# A fitted model's guesses for materials that may not exist (not simulated directly)

When BeTl<sub>4</sub>WSe<sub>9</sub> [P-3m1] is calculated with ML-r2SCAN+rVV10, the shear modulus is 9.8 GPa.

We ran ML-r2SCAN+U on SrMgCoF<sub>6</sub> [P-31c] and found that its shear modulus is 29.0 GPa.

We ran ML-r²SCAN on Sr6ZrMn3Al2Ga2 [Amm2] and found that its shear modulus is 19.4 GPa.

When Al6Tl2N [Fm-3m] is calculated with ML-r²SCAN, the shear modulus is 18.9 GPa.

We ran ML-GGA-PBEsol on AuHgZn<sub>2</sub>As<sub>2</sub>Br<sub>2</sub> [Pmma] and found that its shear modulus is 10.6 GPa.

We ran ML-r²SCAN on YPt<sub>9</sub>In<sub>2</sub> [P4/mmm] and found that its shear modulus is 69 GPa.

When Sc2GeS5 [P-1] is calculated with ML-r2SCAN+rVV10, the shear modulus is 25.9 GPa.

We ran ML-r²SCAN on SrSeO<sub>3</sub> [P-3] and found that its shear modulus is 23.5 GPa.